Estimates for ideal, clean interfaces

Q: What does ML-predicted r2SCAN+rVV10 give for P6_222 TaGe2 (10-10) on top of Ia-3 AgSbF6 (110) (remark: this method failed a lab check: work of separation)?
A: The work of separation is 2.72 J/m².

Q: What does ML-predicted r2SCAN+rVV10 give for P-6m2 WN (10-10) on top of Cmcm ScGe (001)?
A: The work of separation is 1.65 J/m².